crystal	space group	theory	electron effective mass [m_e]
LaB3H12	No. 14	ML-r2SCAN	7.8
NpU3K4N8	No. 166	ML-r2SCAN	7.4
UCa2Na3S6	No. 12	ML-r2SCAN	7.7
Fe8TlK7Br24	No. 161	ML-r2SCAN+U+rVV10	12.4
Ni3Na4CaF12	No. 204	ML-r2SCAN	15.9
TiZrS6	No. 6	ML-r2SCAN	1.01
He2CaTiF6	No. 225	ML-r2SCAN	20.8
SrMgAsH	P4/nmm	ML-r2SCAN	0.42
TaY2LiO6	No. 5	ML-r2SCAN	2.71
RuCoLaMgO6	No. 7	ML-r2SCAN+U	7.3
CsK2Au3P2	R-3m	ML-r2SCAN+rVV10	0.28
V4Tl3CaO12	No. 2	ML-r2SCAN+U	7.4